Surrogate-model predictions

1. cubic Y3Al5O12 (yttrium aluminium garnet) (#230), V(O)-mediated S(O) diffusion, garnet, q=+2: estimated DFT-r2SCAN migration barrier 1.83 eV
2. hexagonal MoS2 (molybdenum(IV) sulfide) (#194), interstitial P (P(i)) diffusion, bulk 2H, q=+1: surrogate DFT-r2SCAN migration barrier 1.1 eV
3. cubic GaSb (gallium(III) antimonide) (#216), interstitial P (P(i)) diffusion, zinc-blende, q=+1: estimated DFT-HSE06 migration barrier 0.6 eV
4. ZrO2 (P21/c), Nb migration by the interstitial mechanism, monoclinic, charge +5: ML-estimated DFT-r2SCAN migration barrier 2.15 eV
5. trigonal SiO2 (silicon(IV) oxide) (#154), interstitial vanadium diffusion, α-quartz, q=+3: estimated DFT-r2SCAN migration barrier 0.56 eV
6. cubic CaF2 (calcium difluoride) (#225), interstitial Mo (Mo(i)) diffusion, fluorite-type, q=0: ML-predicted DFT-HSE06 migration barrier 1.3 eV
7. tetragonal TiO2 (titanium(IV) oxide) (#136), interstitial Fe (Fe(i)) diffusion, rutile, q=+2: estimated DFT-HSE06 migration barrier 0.94 eV
8. SiC (P63mc), Bi migration by the vacancy mechanism, 4H, on C's site, paired with a vacancy of C, charge -1: ML-predicted DFT-r2SCAN migration barrier 4.89 eV